formula & space group & functional & result \\
\hline
hexagonal Ag1 Sn1 Y1 & P-62m, No. 189 & ML-r²SCAN & colour CIELAB (L*) 75.5 \\
YAsS4 & I41/acd & ML-r²SCAN shifted to the HSE06 gap & birefringence at 589 nm 0.068 \\
Cu2BrClF8 & Immm & ML-r²SCAN shifted to the HSE06 gap & refractive index at long wavelengths 1.83 \\
tetragonal Bi1 Li1 S4 Si1 & P4/nnc, No. 126 & ML-r²SCAN+rVV10 & widest phonon gap 77 cm-1 \\